Surrogate-model predictions for real and hypothetical materials (not simulated directly):

We ran ML-HSE06 hybrid DFT on monoclinic Hg₂RbCsF₆ (C2) and found that its predicted bandgap is 3.12 eV. We ran ML-r2SCAN meta-GGA on rhombohedral Ta₃AlN₆ (R3) and found that its predicted bandgap is 1.92 eV. We ran ML-r²SCAN+rVV10 on the (110) face of orthorhombic SnCa₂O₄ (Pccn) and found that its ionization potential (IP) is 4.86 eV. When Ba₂ZnAs₂(010) grown on LuN(100), fit 2 is calculated with ML-r²SCAN+rVV10 with HSE06 band edges, the valence band offset ΔE_v (positive if lower in LuN) is 0.41 eV. We ran ML-r2SCAN meta-GGA on monoclinic K₃SbO₄ (P2/c) and found that its lattice contribution to the thermal conductivity at room temperature (directional average, single isotope per element, r2SCAN + BTE) is 1.59 W/mK. We ran ML-r2SCAN meta-GGA on orthorhombic Rh₅Fe₂Mn₆Ca₂ (Pmm2) (remark: without LO-TO splitting) and found that its highest phonon wavenumber at q = 0 (without LO–TO splitting) is 292 cm^-1. When As₂Te₃(100) covered by TbHg(100) is calculated with ML-r²SCAN+rVV10 with HSE06 band edges (remark: this method failed a lab check; 4f levels left out), the n-type Schottky barrier height is 0.22 eV. We ran ML-r²SCAN+rVV10 on V_S⁰ in monoclinic TeAs₄SeS₄ (Cm) (S-rich) and found that its ΔE_f is 1.11 eV. We ran ML-r²SCAN+rVV10 on a-Sc₀.₆₈Si₀.₂₃Zr₀.₀₉O₁.₆₆ (remark: a learned potential made the glass) and found that its mass density (ρ) is 3.66 g/cm³. When Cs7SbTe2 (P2/m) is calculated with ML-HSE06 hybrid DFT, the predicted bandgap is 1.03 eV. We ran ML-r2SCAN meta-GGA on rhombohedral Mn₂Ti₄Ga (R-3m) and found that its ΔE_f is -0.17 eV per atom. When orthorhombic AuOI₃ (P2₁2₁2₁) is calculated with ML-HSE06 hybrid DFT, the electronic dielectric constant is 7.13. When triclinic Cu₃Li₄O₆ (P-1) is calculated with ML-r2SCAN meta-GGA, the bulk modulus K is 80 GPa. We ran ML-HSE06 hybrid DFT on F_O in rhombohedral MgCuO₂ (R-3m) (remark: further charges may be stable) and found that its (+1/0) thermodynamic transition level above the valence band edge is 1.87 eV. When MoSe₂(0001) on top of rhombohedral Al₂O₃(01-12) is calculated with ML-r²SCAN+rVV10 (remark: this method failed a lab check), the work of separation is 0.44 J m⁻². When trigonal Be₂Fe₅SiIr₃Pt (P-3m1) is calculated with ML-r2SCAN meta-GGA, the ΔE_f is -0.36 eV per atom. We ran ML-r²SCAN+rVV10 with HSE06 band edges on tetragonal GeO₂(100) covered by YSi(010) (remark: this method failed a lab check) and found that its n-type Schottky barrier height is -0.16 eV. We ran ML-r²SCAN+rVV10 on a-In₀.₇₂Hf₀.₁₉Zr₀.₀₉O₁.₆₄ (remark: a learned potential made the glass) and found that its elastic modulus (E) is 115 GPa. When tetragonal Pt₅IrSb (P4/mmm) is calculated with ML-r2SCAN meta-GGA, the predicted bandgap is 0.00 eV. We ran ML-RPBE on the (110) face of tetragonal Pt₂V (I4/mmm) and found that its E_ads(O) from RPBE is -0.64 eV. We ran ML-r2SCAN meta-GGA on monoclinic Pd₆Tb₂Ge (C2/m) and found that its ΔE_f is -0.82 eV per atom. We ran ML-r²SCAN+rVV10 with HSE06 band edges on C(110) (diamond structure) with an Ir(111) overlayer and found that its n-type Schottky barrier height is 4.13 eV. We ran ML-r²SCAN+U on trigonal CoZnCa₃O₆ (P3) and found that its CBM effective mass is 14.1 m_e. When I_O in orthorhombic Mo₃Sc₂O₁₂ (Pbcn) (in the growth that favours it most) is calculated with ML-r²SCAN with HSE06 band edges (remark: further charges may be stable), the midgap formation energy is 0.86 eV. When the (110) face of tetragonal AlBeAs₂ (I-42d) is calculated with ML-RPBE, the E_ads(N) from RPBE is 0.40 eV. We ran ML-r2SCAN meta-GGA on the (103) face of tetragonal Be₃Pt (P-4m2) and found that its surface energy γ is 2.08 J m⁻². We ran ML-r²SCAN+rVV10 with HSE06 band edges on C2/m NbAs2(001) on P4mm PbTiO3(100) (remark: this method failed a lab check) and found that its n-type Schottky barrier height is 0.34 eV. When MgWO₄(010) (wolframite type) with a Pt₃Sn(111) overlayer is calculated with ML-r²SCAN+rVV10 (remark: this method failed a lab check), the work of separation is 0.64 J m⁻². When Ni migration by the vacancy mechanism in NiSiO3 (P212121) (charge: 2, path: the easiest) is calculated with ML-r²SCAN on a learned potential's paths, the migration energy barrier is 1.20 eV. When InMg2Rh (Cmcm) is calculated with ML-PBEsol+SOC, the electron-phonon resistivity at 300 K is 22.0 μΩ cm. We ran ML-r²SCAN+rVV10 on orthorhombic C₂H₅ClZn (Pbca) and found that its CBM effective mass is 0.76 m_e. When CdZnTe₂(100) [zincblende (110)] covered by TaB₂(0001), fit 3 is calculated with ML-r²SCAN+rVV10 with HSE06 band edges (remark: this method failed a lab check), the n-type Schottky barrier height is 0.26 eV.